Machine-learned estimates follow: all values approximate what the named method would give, and none is a calculation or measurement. Some random noise has been added.

The binding energy of the complex for neutral pair from neutral constituents (isolated defects minus complex) obtained with estimated HSE06 for N on Ge's site next to Si on Ge's site in diamond-cubic Ge (Fd-3m) is 0.2 eV.
Turning to a sulfur interstitial complexed with an iron interstitial (S_i–Fe_i) in zinc-blende SiGe (alloy with ordered site occupancy), the estimated HSE06 E_bind (neutral defects, positive = bound) amounts to 1.1 eV.
Within the estimated HSE06 approximation, the E_bind (energy cost of separating the pair) for neutral pair from neutral constituents for the (C(Si) + Sc(i)) complex in Si takes the value about 0.18 eV.
In estimated HSE06, the incremental interstitial binding energy associated with one C atom in an interstitial position held at the dopant-decorated vacancy N2V in diamond-cubic Ge (remark: all defects neutral) is 3.3 eV.
The entry for the defect in diamond-cubic germanium made by adding Ni at an interstitial site to a vacancy decorated with three Zn on adjacent substitutional sites records the estimated HSE06 sequential binding energy (energy with which the preformed neutral cluster holds one further neutral interstitial) as about 1.3 eV.
For the E$_{b}$ (neutral pair from neutral constituents, positive = bound) for calcium at the silicon position next to platinum at the silicon position in zinc-blende SiGe (an ordered alloy), the estimated HSE06 value is about 1.0 eV.
The estimated HSE06 result for the total binding energy (energy released on assembling the neutral cluster from isolated neutral defects) of a vacancy decorated with two Al and one B on adjacent substitutional sites in diamond cubic silicon is 3.0 eV.
Based on estimated HSE06, the sequential binding energy (energy with which the preformed neutral cluster holds one further neutral interstitial) for a single As2V defect in silicon with the Mo interstitial attached is estimated at 2.3 eV.
The E_b for neutral defects (> 0 is attractive) that estimated HSE06 assigns to vanadium on Ge's site next to interstitial Cr in zinc-blende SiGe (F-43m, an ordered alloy) is about 1.74 eV.
The E_bind (energy cost of separating the pair) for neutral pair from neutral constituents for the palladium-gold pair (Pd_Ge–Au_i) in zinc blende Si0.5Ge0.5 (F-43m, alloy in an ordered configuration), according to estimated HSE06, is about 2.11 eV.
The table lists the estimated HSE06 vacancy-dopant cluster binding energy (amount by which the neutral cluster lies below all its isolated neutral parts) for a dopant-vacancy complex of composition B3CV in diamond-cubic Ge (No. 227) as 0.4 eV.
Note that the estimated HSE06 pairing energy (> 0 is attractive) for neutral pair from neutral constituents for the (S_{Ge}–Cr_{Ge}) defect complex in germanium is 2.0 eV.
In the estimated HSE06 description of Cl on Ge's site next to interstitial Hf in diamond-cubic Ge (Fd-3m), the binding energy Eb (isolated defects minus complex) for neutral pair from neutral constituents is 2.6 eV.
Q: What is the estimated HSE06 pairing energy (energy cost of separating the pair) for neutral pair from neutral constituents for B on Ge's site next to interstitial Zr in diamond-cubic Ge (Fd-3m)? A: 1.3 eV.
